1. CrBrF₆ (P2₁): ML-HSE06 predicted electronic band gap 4.1 eV
2. (101̄0)-oriented NbHfBr₆ surface (P3̄1m): ML-r2SCAN+U VBM depth below vacuum 5.5 eV
3. a-Se₄₀Te₃₇Ge₂₃: ML-r2SCAN with HSE06's shift (remark: a learned potential made the glass; this method failed a lab check) predicted Tauc-plot optical bandgap 1.0 eV
4. NbTc2Os (P4/mmm): ML-r2SCAN predicted electronic band gap 0.0 eV
5. a-La₂O₃-Ta₂O₅-HfO₂ (24.6 mol% HfO₂ and 12.3 mol% Ta₂O₅, balance La₂O₃): ML-r2SCAN+rVV10 (remark: a learned potential made the glass) ΔE_form -3.7 eV/atom
6. FeGe on N-terminated diamond(001): ML-r2SCAN with HSE06 band edges (remark: this method failed a lab check) n-type SBH 3.1 eV
7. FeAsO₄ (P2₁/c), neutral As vacancy, arsenic-rich environment: ML-r2SCAN+U ΔEf 8.6 eV
8. Pt₆Pd₅Hf (P2/m): ML-PBEsol shear modulus 74 GPa
9. H₂O (Fm3̄m): ML-r2SCAN direction-averaged phonon thermal conductivity of the isotopically pure crystal at 300 K from the Boltzmann transport equation with r2SCAN 20 W/(m K)
10. AgGaS2 (Cm): ML-r2SCAN ε(0) 9
11. cubic CaS(100)/tetragonal GeO₂(110) heterojunction: ML-r2SCAN+rVV10 with HSE06 band edges VBO (film relative to the substrate) 2.9 eV
12. a-Si₀.₇₂Ta₀.₂₂Al₀.₀₆O₁.₂₉N₀.₅₃: an ML model of a learned potential density (d) 3.8 g/cm3
13. AlMg₁₁Ca (C2/m): ML-r2SCAN plasma energy ħω_p (r2SCAN) 4.7 eV
14. PuY₈La₂Te₃S (Pmm2): ML-r2SCAN+rVV10 Drude plasma frequency 1.6 eV
15. Ir₂TaTe₂ (Pbam): ML-r2SCAN electron-phonon resistivity at 300 K 78 μΩ cm
16. BAs (R3m), interstitial H atom: an ML model of the study of a defect (r2SCAN, against HSE06's band edges, with one trapped carrier's self-interaction removed) (remark: further charges may be stable) defect formation energy for a midgap Fermi level, minimized over the allowed atomic chemical potentials 2.9 eV
17. Mg₉Y₂Ba₆Si₂O₂₂ (C2), O vacancy, at the defect's most favorable μ limit: ML-r2SCAN with HSE06 band edges (remark: further charges may be stable) midgap formation energy -0.2 eV
18. SrGeTeAs₂S₅ (Cc): ML-HSE06 predicted electronic band gap 2.1 eV
19. Os₃Pb–a-ZrO₂ interface: ML-r2SCAN (remark: a learned potential made the glass; this method failed a lab check) WF_eff 4.4 eV
20. crystalline Re–a-HfSiO₄ interface: ML-r2SCAN (remark: a learned potential made the glass; this method failed a lab check) WF_eff 4.7 eV
21. (102)-oriented Mn₃Sr₂Sb₂O₂ surface (I4/mmm): ML-r2SCAN workfunction 3.1 eV
22. Cs₄Te₃Se₃ (P1): ML-r2SCAN clamped-ion permittivity ε∞ computed with the r2SCAN functional 6.1
23. RuAl(110)/olivine-type BeAl₂O₄(100) stack: ML-r2SCAN+rVV10 (remark: this method failed a lab check) work of separation 1.7 J m⁻²
24. Bi₂PtSc₆ (P6̄2m): ML-r2SCAN predicted electronic band gap 0.0 eV
25. (210)-oriented Co₇Te₃₂RuW₈ surface (P4mm): ML-r2SCAN+rVV10 surface energy σ 0.6 J m⁻²
26. Cr (Im3̄m), dilute Zn impurity: ML-r2SCAN solution energy E_sol (elemental solute reference) 0.5 eV
27. Si with an a-Si₀.₈Sc₀.₂O₁.₉ overlayer: ML-r2SCAN with hybrid band edges (remark: a learned potential made the glass; this method failed a lab check) CBO (insulator relative to the semiconductor) 2.7 eV
28. (001)-oriented Al₁₃Fe₆ surface (I4/m): ML-r2SCAN surface energy σ 1.7 J m⁻²
29. (0001)-oriented Al₆Hf₈Sr₃Lu₂ surface (R3̄m): ML-r2SCAN surface energy σ 0.5 J m⁻²
30. TiBaO₃ (R3m), interstitial Mg atom: an ML model of the study of a defect (r2SCAN, against HSE06's band edges, with one trapped carrier's self-interaction removed) (remark: further charges may be stable) defect formation energy for a midgap Fermi level, minimized over the allowed atomic chemical potentials 1.1 eV
31. Sc₄Ra₃O₉ (R32): ML-r2SCAN mh* 2.8 m_e
32. Ca3EuBr8 (R-3m): ML-r2SCAN+rVV10 bulk modulus B0 17 GPa